# Output of a DFT surrogate for possibly hypothetical materials (not simulated directly)

Gd7YTa8O32 (space group C2221) by ML-r²SCAN → α_V/3 at 300 K 7 10⁻⁶/K
Hg5Zn6Mg4O15 (space group No. 115), interstitial mercury (Hg_i) by ML-HSE06 (remark: further charges may be stable) → (0/+) level relative to the valence band maximum 1.6 eV
interface of CdxZn1−xO (x = 0.125) with InxAl1−xN (x = 0.25), strained to GaN (10−10) by ML-HSE06+SOC (remark: this method failed a lab check) → conduction band offset ΔE_c (positive if lower in Cd0.125Zn0.875O) 0.7 eV
In2Pd6Te (space group No. 189), (10-12)-oriented surface by ML-r²SCAN → surface energy 1.0 J/m^2
glassy SiOxNy (N/(N+O) = 0.1) by ML-r2SCAN+rVV10 (remark: a learned potential made the glass) → modulus of elasticity in tension 85 GPa
GeS2 (space group P21/c), Hg on Ge's site by an ML model of the study of a defect (r2SCAN+rVV10, against HSE06's band edges, with one trapped carrier's self-interaction removed) (remark: further charges may be stable) → defect formation enthalpy at mid-gap E_F under the growth conditions most favourable to the defect 1.8 eV
Mo2Ni6In4YO20 (space group No. 74) by ML-r2SCAN+U → m_h* 3 m_e
Mo6Sc2N9 (space group No. 193) by ML-r²SCAN → bulk modulus B_0 287 GPa
I-42m Zr3GeO8(001) on Pm-3m KZnF3(110) by ML-r2SCAN+rVV10 (remark: this method failed a lab check) → work of separation 1.4 J/m^2
Ba3Sc4Bi4F7 (space group R-3m) by ML-HSE06 → estimated bandgap energy 0.0 eV
VIr contact to gallium arsenide (001) by ML-r2SCAN with HSE06 band edges (remark: this method failed a lab check) → Schottky barrier to the conduction band 0.6 eV
Lu2Y3Te (space group No. 139), (001)-oriented surface by ML-r²SCAN → surface energy 0.7 J/m^2